Wherever a method is named below, the value is a machine-learned estimate of what it would give, not a calculation or measurement. Some random noise has been added.

If ML-estimated r2SCAN is used for Ag(111) bonded to rutile-type IrO2(100) with 12.7 F atoms per square nanometre in between (remark: not checked against measurements), the resulting impurity-modified work of separation is 1.3 J/m².
[ML-estimated r2SCAN] The energy of segregation (dopant at the optimal interface site minus dopant in the semiconductor) for interstitial Cl at the interface that Ge(001) forms with MoSi2 (remark: an idealized interface) is -2.69 eV.
Question: For W at an interstitial site at the Si(001) face beneath a layer of WGe2 (MoSi2 type) (remark: an idealized interface), what is the bulk-to-interface transfer energy (dopant energy at the best interface site minus that in the semiconductor) in ML-estimated r2SCAN? Answer: -2.5 eV.
Modelling one C atom in place of a host F atom and the V_F defect on neighbouring sites in fluorite CaF2 with ML-estimated HSE06, one finds that the binding energy (drop in energy from two distant neutral defects to one neutral pair) is about 1.7 eV.
